# Machine-learning estimates (not simulated directly)

With ML-r2SCAN+rVV10, we obtain for a-Ti-Ge-O (cation ratio Ti:Ge = 86:14) (remark: a learned potential made the glass) a density of 4.0 g/cm^3.